Output of a DFT surrogate for possibly hypothetical materials (not calculations):

At the ML-r2SCAN level, the Ba-Mg compound BaMg7 in Fm-3m shows a bulk modulus of 30 GPa.
According to ML-r2SCAN+rVV10, barium zinc arsenide (BaZnAs) in C2/m has a bulk modulus of 42 GPa.
According to ML-r2SCAN, the Mg-Ir compound Mg13Ir3 in R-3c has a bulk modulus of 66 GPa.
At the ML-r2SCAN level, silver iridium sulfide (AgIr3S5) in C2/m shows a bulk modulus of 124 GPa.
At the ML-r2SCAN level, Ti4PbSiC2 in P-6m2 shows a bulk modulus of 150 GPa.
At the ML-r2SCAN level, W2MoCu3Cr2Ta4 in P-3 shows a bulk modulus of 213 GPa.
According to ML-r2SCAN, AlIr2Co2Ti2Mg in P-4m2 has a bulk modulus of 183 GPa.
At the ML-r2SCAN level, the Y-Pt-Cu-Na compound YPt2Cu2Na in Imm2 shows a bulk modulus of 117 GPa.
According to ML-r2SCAN, PdVCu6 in P4/mmm has a bulk modulus of 160 GPa.
At the ML-r2SCAN+rVV10 level, cadmium platinum sulfide (CdPt4S5) in I-4m2 shows a bulk modulus of 112 GPa.
According to ML-r2SCAN, Ra2TiO(PO4)2 in Cc has a bulk modulus of 76 GPa.
According to ML-r2SCAN, the Ti-Pd-Cr compound Ti4Pd3Cr in Pmmm has a bulk modulus of 153 GPa.
At the ML-r2SCAN level, Au6Ru2Os3Ag4Nb3Ta2 in P-6m2 shows a bulk modulus of 194 GPa.
According to ML-r2SCAN, ZrVB3 in Cmcm has a bulk modulus of 253 GPa.
At the ML-r2SCAN level, the Ba-Ir-Ni-Au compound Ba6IrNiAu2 in R3 shows a bulk modulus of 22 GPa.
At the ML-r2SCAN level, Ac4Sn5Si2 in P2/m shows a bulk modulus of 55 GPa.